Surrogate-model predictions for real and hypothetical materials.

ZrAg2In(111) surface (P4/mmm); ML-r2SCAN; adsorption energy of H by r2SCAN -0.6 eV
Ga2Al2GeSb2Te(011) surface (P21212); ML-r²SCAN+rVV10; ionization energy 4.9 eV
junction between Ga0.5625Al0.4375Sb and In0.1875Al0.8125As0.1875Sb0.8125 grown on GaSb(001); ML-HSE06+SOC (remark: this method failed a lab check); hole barrier from the first layer into the second 0.2 eV
antimony (R-3m), single tungsten impurity atom; ML-r²SCAN+rVV10; heat of solution from its element 3.2 eV
SrTi on amorphous Al2O3; ML-r2SCAN (remark: a learned potential made the glass; this method failed a lab check); effective work function 3.3 eV
Sr2Y5Mg5Al (Im-3); ML-r2SCAN; plasma frequency 2.0 eV
AgGeSnP3 (Cm), Ge on Sn's site, in the growth that favours it most; ML-r²SCAN with HSE06 band edges (remark: further charges may be stable); formation energy with Fermi level in mid gap 0.0 eV
Sr2SnSe4(110) surface (Ama2); ML-r2SCAN; ionization energy 6.3 eV
junction between NaSb0.5Ta0.5O3 and Sr0.5Ba0.5HfO3 grown on SrTiO3(001); an ML model of a dielectric-dependent hybrid+SOC (remark: this method failed a lab check); hole barrier from the first layer into the second -0.3 eV
rhenium(III) iodide (P21/m), substitutional Te impurity at the I site (Te_I); ML-r²SCAN+rVV10 with HSE06 band edges (remark: further charges may be stable); transition level above valence band (0/-1) 1.0 eV
CaZnS2 (Pna21); ML-G0W0 with spin-orbit coupling; predicted band gap 4.4 eV
PtGe2/CdS(10-10) contact; ML-r2SCAN; interface energy 0.8 J/m²
amorphous Sb19Si17W64; ML-r²SCAN+rVV10 (remark: a learned potential made the glass); density 13.9 g/cm³
YCa2MgPd4 (R-3m); ML-r2SCAN; formation energy -0.7 eV/atom
CsSbS2 (R-3m); ML-r²SCAN and r²SCAN+rVV10; electronic permittivity 7.3
ML MoTe2/CoSi2(110) interface; ML-r²SCAN+rVV10 with HSE06 band edges (remark: this method failed a lab check); electron barrier 0.6 eV
Pt2NiSn (P-6m2); ML-r2SCAN; predicted band gap 0.0 eV
amorphous Ge23Sb10Te67; an ML model of a learned potential; density 5.6 g/cm³
Ba5Bi2O2 (P4/mmm); ML-r²SCAN and r²SCAN+rVV10; static dielectric constant 32
RbInHfO4 (Pm); ML-r2SCAN; static dielectric constant 12
chalcopyrite Ga0.5Al0.5N, H at an interstitial site (H_i), defect formation energy minimized over growth conditions; ML-r²SCAN with HSE06 band edges (remark: further charges may be stable); formation energy with Fermi level in mid gap 2.0 eV
Be2BiVS6 (Cmc21); ML-r2SCAN; shear modulus 19 GPa
AgTaO3/CaZr0.75Ti0.25O3 on Sr0.5Pb0.5ZrO3(001); an ML model of a dielectric-dependent hybrid+SOC (remark: this method failed a lab check); electron barrier from the first layer into the second 0.7 eV
MnFeTi(PO4)3 (R3c), at 300 K; ML-r²SCAN+U; isotopically pure lattice thermal conductivity 2.5 W/(m K)